Machine-learning estimates, not calculations

Task: estimate the estimated HSE06 result for a complex of a vacancy on the Hf sublattice and Lu on the Hf sublattice at nearest-neighbour separation in monoclinic HfO2.
Answer: binding energy with pair and constituents neutral 0.87 eV